# Surrogate-model predictions for possibly hypothetical materials (not simulated directly)

When trigonal CsFr₃O₈Te₂ in #164 is calculated with ML-r2SCAN + spin-orbit coupling, the spin splitting of the valence band is 0.00 meV.
When C7H8CuN4S2 in P-1 is calculated with ML-r2SCAN + spin-orbit coupling, the spin splitting of the valence band is 0.00 meV.